{"compound": "K2Pb3Br8", "space_group": "#12", "method": "ML-r2SCAN+rVV10", "energy of formation [eV per atom]": -1.29}
{"compound": "EuAsIn", "space_group": "#62", "method": "ML-r2SCAN", "energy of formation [eV per atom]": -1.00}
{"compound": "Rb3ZnW4O12", "space_group": "P4/m", "method": "ML-r2SCAN", "energy of formation [eV per atom]": -2.15}
{"compound": "C10H10Pu2O4", "space_group": "P21/c", "method": "ML-r2SCAN+rVV10", "energy of formation [eV per atom]": -0.66}
{"compound": "AlGeS3", "space_group": "#162", "method": "ML-r2SCAN+rVV10", "energy of formation [eV per atom]": -0.80}
{"compound": "Ag5PrTe4", "space_group": "#12", "method": "ML-r2SCAN+rVV10", "energy of formation [eV per atom]": -0.45}
{"compound": "K2Li4SbAs", "space_group": "#141", "method": "ML-HSE06", "energy of formation [eV per atom]": -0.65}
{"compound": "Bi4Si5SnO18", "space_group": "#6", "method": "ML-HSE06", "energy of formation [eV per atom]": -2.15}
{"compound": "Ba4Zn2Al", "space_group": "#166", "method": "ML-r2SCAN", "energy of formation [eV per atom]": -0.12}
{"compound": "RbSrUCl6", "space_group": "#163", "method": "ML-r2SCAN+U+rVV10", "energy of formation [eV per atom]": -2.44}
{"compound": "Ag2Sr6AlV3O16", "space_group": "P-1", "method": "ML-r2SCAN+U", "energy of formation [eV per atom]": -2.80}
{"compound": "YRh2P2", "space_group": "P4/nmm", "method": "ML-r2SCAN", "energy of formation [eV per atom]": -1.19}